# Predictions of a model fitted to DFT for known or invented materials

According to ML-HSE06, N on O's site in Ga7AlO12 (P-1) (remark: further charges may be stable) has a transition level below conduction band (0/-1) of 2.5 eV.